Surrogate-model predictions

Q: What does ML-predicted r²SCAN+rVV10 give for P63/mmc La(0001) on P63/mmc LiO(0001) (remark: this method failed a lab check: work of separation)?
A: The ideal work of separation is 9.1 J m-2.

Q: What does ML-predicted r²SCAN+rVV10 give for cubic LaN (100) with an orthorhombic NiB (110) overlayer (remark: this method failed a lab check: work of separation)?
A: The ideal work of separation is 2.71 J m-2.

Task: estimate the ML-predicted r²SCAN+rVV10 result for cubic LaSn$_{3}$ (110) with a cubic VRh$_{3}$ (110) overlayer.
Answer: ideal work of separation 3.56 J m-2

Q: What does ML-predicted r²SCAN+rVV10 give for hexagonal Zr$_{5}$Al$_{3}$C (10-10) with an orthorhombic Nb$_{3}$B$_{4}$ (101) overlayer?
A: The ideal work of separation is 4.29 J m-2.

Task: estimate the ML-predicted r²SCAN+rVV10 result for the Ir (001)–pseudobrookite-structured Ta$_{3}$N$_{5}$ (110) interface (remark: this method failed its lab check).
Answer: ideal work of separation 2.49 J m-2

Q: What does ML-predicted r²SCAN+rVV10 give for hexagonal Sr (10-11) with a cubic Mo (110) overlayer?
A: The ideal work of separation is 2.14 J m-2.

Q: What does ML-predicted r²SCAN+rVV10 give for hexagonal NbB$_{2}$ (10-11) with a cubic Cs (110) overlayer?
A: The ideal work of separation is 0.91 J m-2.

Task: estimate the ML-predicted r²SCAN+rVV10 result for R-3m KLaTe2(01-12) on R-3m KNdS2(0001).
Answer: ideal work of separation 0.25 J m-2

Task: estimate the ML-predicted r²SCAN+rVV10 result for cubic TiW (100) [bcc (100)] with a cubic LaSn$_{3}$ (100) overlayer.
Answer: ideal work of separation 3.24 J m-2

Task: estimate the ML-predicted r²SCAN+rVV10 result for Pm-3m CuAu3(111) on P63/mmc Sr(0001).
Answer: ideal work of separation 2.31 J m-2

Q: What does ML-predicted r²SCAN+rVV10 give for Fm-3m CoSi2(110) on R-3m NaTmS2(0001) (remark: this method failed a lab check: work of separation)?
A: The ideal work of separation is 0.4 J m-2.

Task: estimate the ML-predicted r²SCAN+rVV10 result for rhombohedral RbTmS$_{2}$ (10-11) with a tetragonal Co$_{2}$B (101) overlayer (remark: this method failed a lab check: work of separation).
Answer: ideal work of separation 1.11 J m-2

Task: estimate the ML-predicted r²SCAN+rVV10 result for cubic ScSe (100) with a cubic VIr$_{3}$ (111) overlayer.
Answer: ideal work of separation 2.52 J m-2

Task: estimate the ML-predicted r²SCAN+rVV10 result for R-3c LaAlO3(01-12) on Fm-3m RbF(100).
Answer: ideal work of separation 0.63 J m-2

Task: estimate the ML-predicted r²SCAN+rVV10 result for tetragonal TaMoN (001) with a hexagonal Zr (10-11) overlayer.
Answer: ideal work of separation 3.39 J m-2

Task: estimate the ML-predicted r²SCAN+rVV10 result for orthorhombic Rh$_{2}$S$_{3}$ (001) with a cubic CsBr (110) overlayer.
Answer: ideal work of separation 0.57 J m-2

Q: What does ML-predicted r²SCAN+rVV10 give for P42/mnm SnO2(101) on P4/mmm Ca3BN3(110)?
A: The ideal work of separation is 1.37 J m-2.

Q: What does ML-predicted r²SCAN+rVV10 give for Pnnm FeSe2(010) on P3121 AlAsO4(01-12)?
A: The ideal work of separation is 0.69 J m-2.

Task: estimate the ML-predicted r²SCAN+rVV10 result for cubic SrO (100) with a rhombohedral BaGeF$_{6}$ (10-10) overlayer.
Answer: ideal work of separation 0.41 J m-2

Q: What does ML-predicted r²SCAN+rVV10 give for cubic TiW (100) [bcc (100)] with a rhombohedral Bi (0001) overlayer?
A: The ideal work of separation is 2.13 J m-2.

Task: estimate the ML-predicted r²SCAN+rVV10 result for P63/mmc Re(10-10) on P4/mbm Ta3B2(111).
Answer: ideal work of separation 5.98 J m-2

Q: What does ML-predicted r²SCAN+rVV10 give for tetragonal BaHI (001) with a tetragonal Ta$_{2}$Se (001) overlayer (remark: this method failed a lab check: work of separation)?
A: The ideal work of separation is 0.24 J m-2.

Q: What does ML-predicted r²SCAN+rVV10 give for orthorhombic Ni$_{2}$Si (100) with a cubic PmPo (100) overlayer?
A: The ideal work of separation is 2.2 J m-2.

Task: estimate the ML-predicted r²SCAN+rVV10 result for cubic NaF (100) with a hexagonal TiB$_{2}$ (0001) overlayer (remark: this method failed a lab check: work of separation).
Answer: ideal work of separation 0.52 J m-2

Task: estimate the ML-predicted r²SCAN+rVV10 result for hexagonal Re (0001) with a tetragonal Fe$_{2}$B (001) overlayer.
Answer: ideal work of separation 5.16 J m-2

Q: What does ML-predicted r²SCAN+rVV10 give for cubic LuN (100) with a cubic Cu (110) overlayer (remark: this method failed a lab check: work of separation)?
A: The ideal work of separation is 1.66 J m-2.

Task: estimate the ML-predicted r²SCAN+rVV10 result for cubic V$_{3}$Sb (110) with a cubic PrH$_{2}$ (111) overlayer.
Answer: ideal work of separation 2.79 J m-2

Task: estimate the ML-predicted r²SCAN+rVV10 result for tetragonal YSi$_{2}$ (101) with a cubic Co$_{2}$MnGa (110) overlayer.
Answer: ideal work of separation 3.04 J m-2

Q: What does ML-predicted r²SCAN+rVV10 give for cubic YbIn (110) with a cubic YB$_{12}$ (111) overlayer?
A: The ideal work of separation is 3.37 J m-2.

Q: What does ML-predicted r²SCAN+rVV10 give for cubic HgPo (110) with a hexagonal Zr$_{5}$Si$_{3}$ (10-10) overlayer?
A: The ideal work of separation is 2.62 J m-2.

Q: What does ML-predicted r²SCAN+rVV10 give for the Cu (001)–orthorhombic perovskite-structured LaScO$_{3}$ (100) interface (remark: this method failed a lab check: a work of adhesion's change between two substrates)?
A: The ideal work of separation is 1.23 J m-2.

Q: What does ML-predicted r²SCAN+rVV10 give for hexagonal CaIn$_{2}$P$_{2}$ (0001) with an orthorhombic LaRh (001) overlayer (remark: this method failed a lab check: work of separation)?
A: The ideal work of separation is 2.21 J m-2.